# Predictions of a model fitted to DFT for real and hypothetical materials (not simulated directly)

With ML-r2SCAN, we obtain for Ba2AlTaO6 (space group Fm-3m) an ε_∞ of 4.3. With ML-r²SCAN and r²SCAN+rVV10, we obtain for monoclinic InS2 (space group C2/m, monoclinic) an ε_∞ of 6.8. Calculations on triclinic Sr3Te4S11 (space group P-1, triclinic) with ML-r2SCAN yield an ε_∞ of 7.3. Calculations on tetragonal Bi2MnO4 (space group P4_2/mbc, tetragonal) with ML-r2SCAN yield an ε_∞ of 5.1. With ML-r2SCAN, we obtain for Al5Si3As2P3O26 (space group P312) a r2SCAN high-frequency relative permittivity of 2.6. With ML-HSE06, on the structure from r²SCAN, we obtain for triclinic EuSmCaBaO5 (space group P-1, triclinic) a HSE06 electronic dielectric constant of 3.8. With ML-r2SCAN, we obtain for monoclinic ZnBaB2O5 (space group C2, monoclinic) an ε_∞ of 2.9. With ML-HSE06, we obtain for orthorhombic BiBaSe3 (space group P2_12_12_1, orthorhombic) an ε_∞ of 10. Calculations on BiCuF5 (space group C2/c) with ML-HSE06 yield an ε_∞ of 2.6. With ML-r²SCAN+U and HSE06, we obtain for trigonal MgSn2F6 (space group P-3, trigonal) an ε_∞ of 2.8. Calculations on orthorhombic InEr3S6 (space group Cmc2_1, orthorhombic) with ML-r2SCAN yield an ε_∞ of 6.1. With ML-HSE06, we obtain for triclinic Al2MnTeSe3 (space group P1, triclinic) an ε_∞ of 5.7.